{"compound": "Al(001) on a NiSi2(111) substrate", "method": "ML-r2SCAN+rVV10", "remark": "this method failed a lab check", "reversible work per unit area to separate the interface into two free surfaces [J m-2]": 2.00}
{"compound": "bilayer InSiTe3", "method": "ML-r2SCAN+rVV10", "remark": "this method failed a lab check", "energy per unit area required to separate the layers [J m-2]": 0.260}
{"compound": "C2/m TaAs2(100) on Pm-3m BaSnO3(110), fit 2", "method": "ML-r2SCAN+rVV10", "remark": "this method failed a lab check", "work per unit area to separate the interface into two free surfaces [J m-2]": 1.75}
{"compound": "KV3Si6O17", "space_group": "No. 12", "method": "ML-r2SCAN+U", "valence-band hole effective mass [m_e]": 18.7}
{"compound": "amorphous SnO2-In2O3-HfO2-Al2O3 (30.4 mol% HfO2, 18.4 mol% In2O3 and 8.2 mol% Al2O3, balance SnO2)", "method": "ML-r2SCAN+rVV10", "remark": "a learned potential made the glass", "mass density (ρ) [g/cm^3]": 7.05}
{"compound": "BiO2", "space_group": "No. 33", "method": "ML-DFT-HSE06", "estimated band gap [eV]": 2.39}
{"compound": "KU2S6", "space_group": "No. 155", "method": "ML-DFT-r2SCAN", "valence-band hole effective mass [m_e]": 4.2}
{"compound": "amorphous La2O3-Ta2O5-HfO2 (30.5 mol% Ta2O5 and 30.5 mol% HfO2, balance La2O3)", "method": "ML-r2SCAN with HSE06's shift", "remark": "a learned potential made the glass; this method failed a lab check", "estimated Tauc optical gap [eV]": 5.12}
{"compound": "TaNi4Pb", "space_group": "P4/nmm", "system": "neutral Ni vacancy, Ni-rich", "method": "ML-DFT-r2SCAN", "ΔEf [eV]": 1.08}
{"compound": "YRh2/ZnO(10-10) Schottky contact", "method": "ML-r2SCAN with HSE06 band edges", "remark": "this method failed a lab check", "n-SBH [eV]": -0.21}
{"compound": "low-temperature Li3AsO4 (230) surface", "method": "ML-r2SCAN+rVV10", "surface energy per unit area [J m-2]": 0.74}
{"compound": "Y2ZnFe3Co5", "space_group": "No. 107", "method": "ML-DFT-r2SCAN", "bulk resistivity at room temperature [micro-ohm cm]": 24.5}
{"compound": "Sb4Cl13F7", "space_group": "P1", "system": "(011) surface, from the bulk band edges", "method": "ML-DFT-HSE06", "valence band maximum below the vacuum level [eV]": 9.32}
{"compound": "K2CdTiSe4", "space_group": "I-42m", "method": "ML-HSE06+D3", "estimated band gap [eV]": 2.67}
{"compound": "Al3Sc(111) on a ZnO(10−10) substrate", "method": "ML-r2SCAN+rVV10 with HSE06 band edges", "n-SBH [eV]": -0.32}
{"compound": "P63/mmc Cr2AlC(0001)/P2/c Lu2WO6(101)", "method": "ML-r2SCAN+rVV10 with HSE06 band edges", "remark": "this method failed a lab check", "n-SBH [eV]": 0.68}
{"compound": "Fm-3m YB12(100)/Fm-3m SrO(100)", "method": "ML-r2SCAN+rVV10 with HSE06 band edges", "remark": "this method failed a lab check", "n-SBH [eV]": 0.76}
{"compound": "I4/mmm NbPd3(001)/P-3m1 MgI2(0001)", "method": "ML-r2SCAN+rVV10 with HSE06 band edges", "remark": "this method failed a lab check", "n-SBH [eV]": 0.80}
{"compound": "bilayer CaMgP2Se6", "method": "ML-r2SCAN+rVV10", "remark": "this method failed a lab check", "energy per unit area required to separate the layers [J m-2]": 0.222}
{"compound": "Pt3Ca/a-ZrO2 interface, with 4.5 O/nm² at the interface", "method": "ML-DFT-r2SCAN", "remark": "a learned potential made the glass; this method failed a lab check", "effective gate work function φm,eff [eV]": 4.82}
{"compound": "Pt8AsTe7", "space_group": "No. 160", "method": "ML-DFT-r2SCAN", "bulk modulus K [GPa]": 48.5}
{"compound": "Rb4FeBr6", "space_group": "No. 167", "method": "ML-r2SCAN+U+rVV10", "bulk modulus K [GPa]": 17.1}
{"compound": "CaLa3N4", "space_group": "No. 221", "system": "neutral N vacancy defect, N-rich limit", "method": "ML-DFT-r2SCAN", "ΔEf [eV]": -0.63}
{"compound": "Hf4H8AgNO2S", "space_group": "No. 19", "method": "ML-r2SCAN+rVV10", "valence-band hole effective mass [m_e]": 1.23}